Calculated results with some random noise added

[approximate HSE06 hybrid DFT] molybdenite (molybdenum(IV) sulfide) (P6_3/mmc, No. 194), Ti atom occupying a Mo lattice site adjacent to the H interstitial: pairing energy (Ti(Mo)²⁻ + H(i)⁺ -> (Ti(Mo)–H(i))⁻, positive = bound) = 1.68 eV
[approximate HSE06 hybrid DFT] wurtzite aluminium nitride, Mg atom occupying an Al lattice site adjacent to a S atom occupying a N lattice site (remark: at or just beyond a band edge in HSE06): ε(0/-) − Ev = 5.37 eV
[approximate HSE06 hybrid DFT] alpha-aluminium oxide (R-3c, No. 167), Zr atom occupying an Al lattice site adjacent to a Zr atom occupying an Al lattice site: pairing energy (Zr(Al)⁰ + Zr(Al)⁺ -> (Zr(Al)–Zr(Al))⁺, positive = bound) = 0.7 eV
[approximate HSE06 hybrid DFT] diamond-cubic germanium, substitutional Bi adjacent to a Ge vacancy: ε(-/2-) − Ev = 0.24 eV